Output of a DFT surrogate.

1. Rh (111) grown on SrNiF6 (11-20): ML-r2SCAN+rVV10 (remark: this method failed a lab check) work of separation 1.5 J/m²
2. YCuS2 (100) grown on MgCu2 (110): ML-r2SCAN+rVV10 (remark: this method failed a lab check) work of separation 1.4 J/m²
3. Fm-3m BaSe(100) on I41/amd ScVO4(101): ML-r2SCAN+rVV10 (remark: this method failed a lab check) work of separation 0.6 J/m²
4. Cd2GeAs4 (001) grown on TeO2 (101): ML-r2SCAN+rVV10 (remark: this method failed a lab check) work of separation 0.4 J/m²
5. YB12 (110) grown on SrTiO3 (110): ML-r2SCAN+rVV10 (remark: this method failed a lab check) work of separation 2.2 J/m²
6. P-3m1 La2O3(0001) on Pnnm RuSe2(010): ML-r2SCAN+rVV10 (remark: this method failed a lab check) work of separation 0.7 J/m²
7. CdP2 (100) grown on Zr3GeO8 (001): ML-r2SCAN+rVV10 (remark: this method failed a lab check) work of separation 0.6 J/m²
8. CaAg (010) grown on Sr2PdO3 (001): ML-r2SCAN+rVV10 (remark: this method failed a lab check) work of separation 1.1 J/m²
9. YIr2 (111) grown on Ti5Se4 (110): ML-r2SCAN+rVV10 (remark: this method failed a lab check) work of separation 2.2 J/m²
10. orthorhombic BiVO4 (001) grown on OsSb2 (101), coincidence cell 2: ML-r2SCAN+rVV10 (remark: this method failed a lab check) work of separation 0.8 J/m²
11. Mo2N (001) grown on BaSe3 (001), coincidence cell 2: ML-r2SCAN+rVV10 (remark: this method failed a lab check) work of separation 2.2 J/m²
12. Ru7B3 (0001) grown on Ba2PbO4 (001): ML-r2SCAN+rVV10 (remark: this method failed a lab check) work of separation 2.1 J/m²